Estimated by a model fitted to DFT

[ML-estimated r2SCAN+rVV10] DyCl3 (001) [Cmcm] on top of Ba2BiSbO6 (01-12) [R-3]: work of separation W_sep = 0.33 J m⁻²
[ML-estimated r2SCAN+rVV10] Fe2B (001) [I4/mcm] on top of LiTa3O8 (110) [C2/c] (remark: this method failed a lab check: work of separation): work of separation W_sep = 1.41 J m⁻²
[ML-estimated r2SCAN+rVV10] Im-3m W(110) on Pnma BaSi2O5(100) (remark: this method failed a lab check: work of separation): work of separation W_sep = 0.25 J m⁻²
[ML-estimated r2SCAN+rVV10] Cmcm HfSi2(010) on Fm-3m MgO(100) (remark: this method failed a lab check: work of separation): work of separation W_sep = 0.71 J m⁻²